a-Ag36Ga9S55 was studied in ML-r2SCAN with HSE06's shift (remark: a learned potential made the glass; this method failed a lab check), where its estimated Tauc gap equals 1.39 eV.